Surrogate-model predictions

Task: estimate the estimated r2SCAN+rVV10 result for a β-WP2(010)/α-ThSiO4(110) junction (remark: this method failed a lab check: work of separation).
Answer: work of separation 1 J m-2

Task: estimate the estimated r2SCAN+rVV10 result for a tetragonal Ba2HfS4(001)/monoclinic ScTaO4(010) junction.
Answer: work of separation 1.2 J m-2

Task: estimate the estimated r2SCAN+rVV10 result for P63/mcm Ti5Si3(10-10) on Ia-3 Y2O3(110) (remark: this method failed a lab check: work of separation).
Answer: work of separation 2.2 J m-2

Task: estimate the estimated r2SCAN+rVV10 result for Pmn21 WTe2(001) on Fm-3m Pt(110).
Answer: work of separation 1.7 J m-2